Estimated by a model fitted to DFT

Calculations on La replacing Hf next to an O interstitial in monoclinic HfO₂ in P2₁/c with ML-HSE06 hybrid DFT yield a binding energy of the complex (EF at midgap, positive means attraction) of 0.17 eV.